Machine-learning estimates, not calculations

- Zr(0001) on Nb2C(01−12) (anti-CdI2 structure): ML-predicted r2SCAN+rVV10 (remark: this method has passed no lab check, and failed one on pairs that react) interface separation energy 3.78 J/m^2
- orthorhombic GeAsSe (001)/monoclinic LuNbO4 (010) stack: ML-predicted r2SCAN+rVV10 work of separation per unit area 0.35 J/m^2